Estimates, from a fitted model

For each compound: ML-estimated lattice constant c [ångströms]; ML-estimated bulk modulus [GPa]
La3AlWO9 [P63]: 8.35 130
AuLi4 [P63/mmc]: 5.78 30
Si2Au [P6/mmm]: 7.04 120
MgNdP₂Si [P3̄m1]: 12.50 72
Ce₂IPd₂ [P6̄m2]: 7.71 53
BaNi₂Sb₁.₉P₀.₁ [I4/mmm]: 12.72 58